Approximate values from a learned model:

ML-r2SCAN on a learned potential's paths gives S migration by the vacancy mechanism in Cu7Bi4S4 (C2221) (path: the easiest) a migration barrier of 1.34 eV.
ML-r2SCAN gives melt-quenched amorphous Zn0.6In0.21W0.19O1.485 (remark: a learned potential made the glass) a static relative permittivity of 15.1.
ML-r2SCAN+rVV10 with HSE06 band edges predicts that the PbWO4(101)–Rh(001) interface has an n-type Schottky barrier of 2.18 eV.
ML-r2SCAN with hybrid band edges gives the a-Nd0.6Al0.4O1.5/SiGe interface (remark: a learned potential made the glass; this method failed a lab check; 4f levels left out) a conduction-band offset ΔE_c (insulator minus the semiconductor) of 2.30 eV.
ML-r2SCAN gives CaZn2Al5 (Immm) an incompressibility of 71 GPa.
ML-r2SCAN+rVV10 predicts that monoclinic PtAs2S6 (C2, #5) (at T = 300 K) has a lattice thermal conductivity κ_l in the absence of isotopic disorder of 9.1 W/m·K.
ML-r2SCAN+rVV10 predicts that HfNb2O7 (P-1) has a conduction-band effective mass of 1.47 m_e.
ML-r2SCAN gives orthorhombic Ti5Co (Cmmm, #65) a G of 48.6 GPa.
ML-r2SCAN predicts that BaMoO4 (I41/a) (at 300 K) has a lattice thermal conductivity κ_l in the absence of isotopic disorder of 2.56 W/m·K.
ML-r2SCAN predicts that SrZn4GaIn2 (R-3m) has a Drude plasma frequency of 5.54 eV.
ML-r2SCAN+D3 predicts that melt-quenched amorphous Ge0.24Si0.1S0.66 (remark: a learned potential made the glass) has an energy of formation of -0.37 eV atom⁻¹.
ML-r2SCAN predicts that a-Al2O3 with a crystalline Mo3Be metal gate (remark: a learned potential made the glass) has an unrelaxed work of separation of 2.28 J m-2.
ML-r2SCAN gives orthorhombic MnNb2O6 (Pnma, #62) (temperature: 300) an average LTC at 300 K excluding isotope scattering, from r2SCAN Boltzmann transport calculations of 3.9 W/m·K.
ML-r2SCAN+U and HSE06 predicts that monoclinic Rb3Cu2ZnF9 (C2, #5) has a static relative permittivity of 7.2.
ML-r2SCAN+U gives monoclinic ZnMn2SnO6 (Cm, #8) (remark: without LO-TO splitting) a highest Γ-point phonon frequency of 667 1/cm.
ML-r2SCAN+U predicts that CoGeF6 (R-3) has a hole eff. mass of 34 m_e.